Surrogate-model predictions

With ML-estimated r²SCAN+rVV10, we obtain for the AuSn(10-10)/ThCl4(001) interface (remark: this method failed a lab check: work of separation) a work of separation (WoS) of 0.27 J/m2.

Calculations on the GdScO3(100)/Na2O(110) interface with ML-estimated r²SCAN+rVV10 yield a work of separation (WoS) of 1.48 J/m2.

With ML-estimated r²SCAN+rVV10, we obtain for Pm-3n Nb3Au(100) on R-3m Sb(0001) a work of separation (WoS) of 2.21 J/m2.

With ML-estimated r²SCAN+rVV10, we obtain for the RbTbS2(10-14)/Cu2CdSiTe4(110) interface a work of separation (WoS) of 0.52 J/m2.

Calculations on the Cu2SiSe3(010)/Rb2PtS2(013) interface with ML-estimated r²SCAN+rVV10 yield a work of separation (WoS) of 0.74 J/m2.

Calculations on the LiI(110)/ZrCoBi(110) interface with ML-estimated r²SCAN+rVV10 yield a work of separation (WoS) of 1.16 J/m2.

Calculations on the InBi(001)/P2O5(100) interface with ML-estimated r²SCAN+rVV10 (remark: this method failed a lab check: work of separation) yield a work of separation (WoS) of 0.21 J/m2.

With ML-estimated r²SCAN+rVV10, we obtain for the MoP(10-11)/Ni2In3(01-11) interface a work of separation (WoS) of 2.42 J/m2.

Calculations on the TaIrTe4(001)/TiAl(110) interface with ML-estimated r²SCAN+rVV10 yield a work of separation (WoS) of 1.13 J/m2.

With ML-estimated r²SCAN+rVV10, we obtain for R-3m Sr2NI(10-14) on Fm-3m HfO2(110) a work of separation (WoS) of 1.26 J/m2.

With ML-estimated r²SCAN+rVV10, we obtain for the ZrC(100)/RbCl(100) interface (remark: this method failed a lab check: work of separation) a work of separation (WoS) of 0.44 J/m2.

Calculations on the ZrB12(110)/CuGaS2(110) interface with ML-estimated r²SCAN+rVV10 (remark: this method failed a lab check: work of separation) yield a work of separation (WoS) of 2.01 J/m2.